These notes report only estimates from a machine-learned model of what the named methods would give, not calculations or measurements. Some random noise has been added.

When a defect pair of a molybdenum interstitial defect and selenium-site nitrogen in cubic ZnSe is treated with surrogate HSE, the pair binding energy for neutral defects (positive if bound) is about 3.0 eV.
Here the solute segregation energy (energy with the dopant at its preferred interface site less that with it in the semiconductor) for Mg on a host lattice site at an interface site in the NbSi2 (CrSi2 type)/SiGe(110) stack (remark: an idealized interface) is given by surrogate r²SCAN as -2.26 eV.
[surrogate r²SCAN] The bulk-to-interface transfer energy (dopant energy at the best interface site minus that in the semiconductor) for an interface between VGe2 and Si(111) containing a single B interstitial (remark: an idealized interface) is -3.5 eV.
With the surrogate r²SCAN+rVV10 functional, the relaxed work of separation (cost per unit area of detaching the film, with the impurity on the more favourable face) for the CuAu(101)-on-tetragonal zirconia-type ZrO2(001) interface carrying 10.1 atoms of F per square nanometre (remark: this method failed a lab check: a work of adhesion's change between two substrates) works out to about 1.48 J m-2.
For an extra Li atom between lattice sites where Cr3Si meets Si(001) (remark: an idealized interface), surrogate r²SCAN gives the segregation energy (minimum dopant energy over interface sites minus its energy within the semiconductor) as about -0.4 eV.
The surrogate r²SCAN+rVV10 data give the interfacial work of separation for Pt(111) on VN(001) with 9.8 atoms/nm² of Ti where the two meet (remark: this method has passed no lab check, and failed one on pairs that react) as 3.1 J m-2.
This section concerns interstitial Sc at the GdSi (FeB type)/SiGe(001) interface (remark: an idealized interface), whose segregation energy per dopant atom in surrogate r²SCAN is -2.2 eV.
Turning to an extra vanadium atom between lattice sites at the boundary between Si(001) and a film of HfO2 (remark: an idealized interface; a learned potential made the glass), the surrogate r²SCAN segregation energy amounts to 0.0 eV.
Density functional theory with surrogate HSE puts the neutral-interstitial binding energy for the complex formed when an extra Hf atom between lattice sites joins the dopant-decorated vacancy Bi4V in diamond cubic Si (Fd-3m) at 0.56 eV.
Our surrogate r²SCAN estimate of the segregation energy per dopant atom for Se on a host lattice site at the SiGe(110) face beneath a layer of Fe3Si (remark: an idealized interface) is -2.6 eV.
The surrogate r²SCAN result for the relaxed work of separation (impurity left on the energetically preferred surface) of an overlayer of Au(001) on Ni2B(112) with Zr at 2.4 atoms per nm² at the buried interface (remark: not checked against measurements) is 2.6 J m-2.
[surrogate r²SCAN] The interfacial segregation energy for the B-on-Si substitution at the boundary between Si(110) and a film of ScRh3 (remark: an idealized interface) is -0.58 eV.
Entry for In on a host lattice site at the boundary between SiGe(001) and a film of In (remark: an idealized interface): surrogate r²SCAN best-site segregation energy (interface minus semiconductor interior) = -0.4 eV.
Evaluating the film-substrate work of separation (including relaxation, with the impurity remaining on the surface where it is more stable) for In(101)/N-terminated Ta2N(-12-11) with 8.8 atoms of Si per square nanometre between film and substrate (remark: this method has passed no lab check, and failed one on pairs that react) with surrogate r²SCAN+rVV10 gives 1.0 J m-2.
For reference, the surrogate HSE binding energy (energy released when two neutral defects form a neutral pair) for the nearest-neighbour pair of an adsorbed Zr atom and the Ga-on-W substitution in single-layer WSe2 is about 3.08 eV.
For the total complex binding energy (summed formation energies of the neutral constituents minus that of the neutral cluster) of the dopant-decorated vacancy P3InV in diamond-cubic Ge (Fd-3m), surrogate HSE yields about 5.29 eV.
Going by surrogate r²SCAN+rVV10, the relaxed separation work for the Sb(0001)/SrF2(111) stack with S at 6.2 atoms per nm² between the layers (remark: this method failed a lab check: a work of adhesion's change between two substrates) should be 0.1 J m-2.
If you need the capture energy (drop in energy on adding one neutral interstitial to the neutral cluster) for the complex formed when one C atom in an interstitial position joins a vacant site bordered by two Sn in substitutional positions in diamond cubic Si (Fd-3m), surrogate HSE gives about 4.84 eV.
